# Learned estimates of DFT results for real and hypothetical materials (not calculations)

We ran ML-DFT (r2SCAN) on Li6 Mo1 N4 (space group P42/nmc, No. 137) and found that its cV(298 K) is 0.98 J g⁻¹ K⁻¹. When Be1 Ca1 O2 (space group Cmmm, No. 65) is calculated with ML-DFT (r2SCAN), the cV(298 K) is 0.843 J g⁻¹ K⁻¹. We ran ML-r2SCAN+rVV10 on CaYAgS2Se (space group Cmcm) and found that its cV(298 K) is 0.368 J g⁻¹ K⁻¹. We ran ML-r2SCAN+rVV10 on SF2 (space group P212121) and found that its cV(298 K) is 0.862 J g⁻¹ K⁻¹. When Ag1 Lu1 O2 (space group R-3m, No. 166) is calculated with ML-DFT (r2SCAN), the cV(298 K) is 0.261 J g⁻¹ K⁻¹. We ran ML-DFT (r2SCAN) on Bi1 O6 P2 (space group P6/mmm, No. 191) and found that its cV(298 K) is 0.402 J g⁻¹ K⁻¹. We ran ML-r2SCAN+rVV10 on Cu1 La1 Te2 (space group P2/m, No. 10) and found that its cV(298 K) is 0.211 J g⁻¹ K⁻¹. When Cu1 F6 Mn1 (space group R-3, No. 148) is calculated with ML-r2SCAN+U, the cV(298 K) is 0.700 J g⁻¹ K⁻¹. When Fe1 Ge2 Pr1 (space group Cmm2, No. 35) is calculated with ML-DFT (r2SCAN), the cV(298 K) is 0.278 J g⁻¹ K⁻¹. We ran ML-r2SCAN+U on Co6 F8 O9 Po1 V1 (space group Cmmm, No. 65) and found that its cV(298 K) is 0.533 J g⁻¹ K⁻¹. We ran ML-DFT (r2SCAN) on AsGe2 (space group Fddd) and found that its cV(298 K) is 0.321 J g⁻¹ K⁻¹. We ran ML-DFT (r2SCAN) on ordered Ba0.5Sr0.5Al2Au2 (space group Cc, No. 9) and found that its cV(298 K) is 0.208 J g⁻¹ K⁻¹.